Calculated results with some random noise added

Task: estimate the approximate HSE06 result for Ta at a Hf site beside Ba on the Hf site in monoclinic HfO2.
Answer: distance of the -2/-3 level below the conduction band -0.24 eV

Task: estimate the approximate HSE06 result for the nearest-neighbour pair of the H_i defect and Zn at a site normally held by Al in alpha-Al2O3 in R-3c.
Answer: CBM-referenced depth of ε(+2/+1) 7.65 eV

Q: What does approximate HSE06 give for Al on Ti's site next to N on O's site in anatase (TiO2)?
A: The energy of the +4/+1 transition below the conduction band bottom is 1.45 eV.

Q: What does approximate HSE06 give for an extra H atom between lattice sites as a nearest neighbour of the Ga monovacancy in 3C-GaP?
A: The energy of the -1/-2 transition below the conduction band bottom is 1.21 eV.

Task: estimate the approximate HSE06 result for Ga on Hf's site next to N on O's site in HfZrO4 in Pc (an ordered alloy) (remark: Ga_Hf–N_O(+4) has rearranged away from the named sites).
Answer: +4/+3 level below the conduction band minimum 4.2 eV

Task: estimate the approximate HSE06 result for La substituting for Zr paired with a N_O substitution in monoclinic ZrO2 (remark: the host may rearrange around La_Zr–N_O(+4)).
Answer: +4/+3 level below the conduction band minimum 4.06 eV